Estimated by a model fitted to DFT

R3̄m BaTiF₆(101̄0)/R3̄m RbHoO₂(101̄4) interface by ML-r2SCAN+rVV10 -> work of separation 0.59 J/m²
C2/m CuAl(001) on Cmcm ScSi(010) by ML-r2SCAN+rVV10 -> work of separation 2.65 J/m²
Pnnm NiSb₂(101)/I4̄2m V₃S(100) interface by ML-r2SCAN+rVV10 -> work of separation 2.3 J/m²
R3̄c LaCuO₃(112̄0)/C2/m Pt₃Si(101̄) interface by ML-r2SCAN+rVV10 -> work of separation 2.56 J/m²